compound & space group & method & R at λ = 450 nm [%] \\
\hline
BeMoNi2 & P4/mmm & ML-r²SCAN & 56.7 \\
ZrBi2Pd10Pt2Rh & P21/m & ML-r²SCAN & 58.9 \\
Zr6CoSn & Cmmm & ML-r²SCAN & 52.7 \\
Mn3Au2In & P4/mmm & ML-r²SCAN & 49.5 \\
La4CGa2 & Pbam & ML-r²SCAN & 52.0 \\
Mn2Pt3Ga & I41/amd & ML-r²SCAN & 55.8 \\
Zr2PdGe & P4/mmm & ML-r²SCAN & 45.5 \\
Y2ZrIr2Tl3 & Amm2 & ML-r²SCAN & 51.6 \\
SrSnMg & P3m1 & ML-r²SCAN & 51.7 \\
AuCoSe4 & P2/m & ML-r²SCAN & 46.8 \\
La5Cd3Ge3Bi8 & R-3m & ML-r²SCAN & 54.1 \\
Ca2GaZn & Fm-3m & ML-r²SCAN & 59.0 \\
Y32Zn8CuNi3 & P6/mmm & ML-r²SCAN+rVV10 & 53.5 \\
CaSc2Au4 & P4/nmm & ML-r²SCAN & 43.2 \\
V6Zn5Au & Immm & ML-r²SCAN & 55.3 \\
Zr3Ni2Ga4 & C2/m & ML-r²SCAN & 45.6 \\
Y6RuAu5 & Immm & ML-r²SCAN & 38.2 \\
YZn2 & P6/mmm & ML-r²SCAN & 36.9 \\
Tb2Hf6Al26Co3Cu2 & I4/mmm & ML-r²SCAN & 52.9 \\
YTaC2 & Pnma & ML-r²SCAN & 39.7 \\
SrPd2Zr9 & P6/mmm & ML-r²SCAN & 55.1 \\
Zr5YIn3 & P63/mcm & ML-r²SCAN & 48.7 \\
BaPd2 & P6/mmm & ML-r²SCAN & 46.3 \\
Hf3Ni & P4/mmm & ML-r²SCAN & 48.8 \\